Neural-network predictions for real and hypothetical materials (not calculations)

Q: What does ML-r2SCAN+rVV10 give for Ga2SbP (I-42d, tetragonal)?
A: The mean lattice thermal conductivity with one isotope of each element at 300 K by the Boltzmann equation in r2SCAN is 29.3 W/(m K).

Q: What does ML-r2SCAN+rVV10 give for Cs8Zn3Ge4P10 (C222) (at 300 K)?
A: The isotopically pure lattice thermal conductivity is 0.53 W/(m K).